Machine-learning estimates, not calculations

We ran ML-estimated r2SCAN+rVV10 on P6/mmm TaB$_{2}$(10-12) on top of P4$_{2}$/mnm GeO$_{2}$(100) (remark: this method failed a lab check: work of separation) and found that its work of separation is 2.08 J/m². We ran ML-estimated r2SCAN+rVV10 on I4/mcm V$_{5}$Si$_{3}$(100) on top of P4$_{1}$2$_{1}$2 Ti$_{5}$Si$_{4}$(001) and found that its work of separation is 4.62 J/m². We ran ML-estimated r2SCAN+rVV10 on R-3 BiI$_{3}$(0001) on top of R-3m Sr$_{2}$NBr(0001) and found that its work of separation is 0.17 J/m². When Zr(0001)/LiYF$_{4}$(112) is calculated with ML-estimated r2SCAN+rVV10 (remark: this method failed a lab check: a work of adhesion's change between two substrates), the work of separation is 0.92 J/m². We ran ML-estimated r2SCAN+rVV10 on Imm2 Cu$_{2}$GeTe$_{3}$(101) on top of R-3m RbHoSe$_{2}$(0001) (remark: this method failed a lab check: work of separation) and found that its work of separation is 0.27 J/m². We ran ML-estimated r2SCAN+rVV10 on I4/mcm Ni$_{2}$B(101) on top of Im-3m Mo(100) and found that its work of separation is 5.25 J/m². We ran ML-estimated r2SCAN+rVV10 on Fm-3m NdSe(100) on top of P6$_{3}$/mmc BN(0001) (remark: this method failed a lab check: work of separation) and found that its work of separation is 0.36 J/m². When Pm-3m ScAl$_{3}$(110) on top of P4/nmm BiOI(001) is calculated with ML-estimated r2SCAN+rVV10 (remark: this method failed a lab check: work of separation), the work of separation is 0.54 J/m². When Fm-3m Pb(110) on top of Fm-3m Rb$_{2}$SnCl$_{6}$(110) is calculated with ML-estimated r2SCAN+rVV10 (remark: this method failed a lab check: work of separation), the work of separation is 0.25 J/m². When Pa-3 SrN$_{2}$O$_{6}$(100) on top of I4/mmm Na$_{2}$HgO$_{2}$(001) is calculated with ML-estimated r2SCAN+rVV10, the work of separation is 0.27 J/m². We ran ML-estimated r2SCAN+rVV10 on Pm-3m YMg(110) on top of I4/mmm HfH$_{2}$(101) and found that its work of separation is 2.11 J/m². We ran ML-estimated r2SCAN+rVV10 on Fm-3m Ir(100) on top of Pm-3m YbIn(111) and found that its work of separation is 3.8 J/m².